Predictions of a model fitted to DFT for real and hypothetical materials (not first-principles results)

When the gallium nitride–amorphous Si0.7Ge0.3O2 interface is calculated with ML-r2SCAN with hybrid band edges (remark: a learned potential made the glass; this method failed a lab check), the electron barrier is 2.75 eV.

When the gallium nitride–amorphous Sr0.7Si0.3O1.3 interface is calculated with ML-r2SCAN with hybrid band edges (remark: a learned potential made the glass; this method failed a lab check), the electron barrier is 1.99 eV.

We ran ML-r2SCAN with hybrid band edges on the silicon–amorphous tantalum pentoxide interface (remark: a learned potential made the glass; this method failed a lab check) and found that its electron barrier is 0.63 eV.

We ran ML-r2SCAN with hybrid band edges on amorphous GaYO3 on SiGe3 (remark: a learned potential made the glass; this method failed a lab check) and found that its electron barrier is 1.37 eV.

When the 4H-SiC–amorphous Nb0.6Hf0.4O2.3 interface is calculated with ML-r2SCAN with hybrid band edges (remark: a learned potential made the glass; this method failed a lab check), the electron barrier is -0.05 eV.

We ran ML-r2SCAN with hybrid band edges on the silicon–amorphous La0.9B0.1O1.5 interface (remark: a learned potential made the glass; this method failed a lab check) and found that its electron barrier is 1.95 eV.

We ran ML-r2SCAN with hybrid band edges on amorphous Si0.6Sc0.4O1.54N0.17 on 4H-SiC (remark: a learned potential made the glass; this method failed a lab check) and found that its electron barrier is 1.92 eV.

When the gallium nitride–amorphous Mg0.8Ba0.2O interface is calculated with ML-r2SCAN with hybrid band edges (remark: a learned potential made the glass; this method failed a lab check), the electron barrier is 1.20 eV.

When amorphous Si0.6Zr0.4O1.71N0.19 on monolayer WS2 is calculated with ML-r2SCAN with hybrid band edges (remark: a learned potential made the glass; this method failed a lab check), the electron barrier is 1.77 eV.

When the monolayer molybdenum disulfide–amorphous LaO1.09N0.27 interface is calculated with ML-r2SCAN with hybrid band edges (remark: a learned potential made the glass; this method failed a lab check), the electron barrier is 2.57 eV.

We ran ML-r2SCAN with hybrid band edges on the gallium nitride–amorphous La0.7Ga0.3O1.5 interface (remark: a learned potential made the glass; this method failed a lab check) and found that its electron barrier is 1.56 eV.

We ran ML-r2SCAN with hybrid band edges on the silicon–amorphous Al0.8B0.2O0.91N0.39 interface (remark: a learned potential made the glass; this method failed a lab check) and found that its electron barrier is 1.59 eV.

When the monolayer molybdenum disulfide–amorphous Mg2Y2O5 interface is calculated with ML-r2SCAN with hybrid band edges (remark: a learned potential made the glass; this method failed a lab check), the electron barrier is 3.30 eV.

We ran ML-r2SCAN with hybrid band edges on the monolayer molybdenum disulfide–amorphous Si0.9B0.1O0.78N0.78 interface (remark: a learned potential made the glass; this method failed a lab check) and found that its electron barrier is 2.55 eV.

We ran ML-r2SCAN with hybrid band edges on amorphous Be0.7Mg0.3O1 on Ge (remark: a learned potential made the glass; this method failed a lab check) and found that its electron barrier is 3.47 eV.

We ran ML-r2SCAN with hybrid band edges on amorphous Si1Se1.45P0.36 on GaN (remark: a learned potential made the glass; this method failed a lab check) and found that its electron barrier is 1.64 eV.

We ran ML-r2SCAN with hybrid band edges on the silicon–amorphous Hf0.7Si0.3O2 interface (remark: a learned potential made the glass; this method failed a lab check) and found that its electron barrier is 1.76 eV.

When the 4H-SiC–amorphous Lu0.7Sn0.3O1.65 interface is calculated with ML-r2SCAN with hybrid band edges (remark: a learned potential made the glass; this method failed a lab check), the electron barrier is -0.72 eV.

We ran ML-r2SCAN with hybrid band edges on the silicon–amorphous Mg0.9Ge0.1O1.1 interface (remark: a learned potential made the glass; this method failed a lab check) and found that its electron barrier is 1.21 eV.

We ran ML-r2SCAN with hybrid band edges on the monolayer tungsten diselenide–amorphous Al0.9Zn0.1O1.45 interface (remark: a learned potential made the glass; this method failed a lab check) and found that its electron barrier is 1.16 eV.

We ran ML-r2SCAN with hybrid band edges on the SiGe–amorphous B0.8As0.2O1.7 interface (remark: a learned potential made the glass; this method failed a lab check) and found that its electron barrier is 3.25 eV.

We ran ML-r2SCAN with hybrid band edges on the gallium antimonide–amorphous P0.9B0.1O2.4 interface (remark: a learned potential made the glass; this method failed a lab check) and found that its electron barrier is 3.99 eV.

When the 4H-SiC–amorphous Be0.9Hf0.1O1.1 interface is calculated with ML-r2SCAN with hybrid band edges (remark: a learned potential made the glass; this method failed a lab check), the electron barrier is 1.82 eV.

When the silicon–amorphous Zr0.5Si0.5O0.7Ca0.7 interface is calculated with ML-r2SCAN with hybrid band edges (remark: a learned potential made the glass; this method failed a lab check), the electron barrier is 1.10 eV.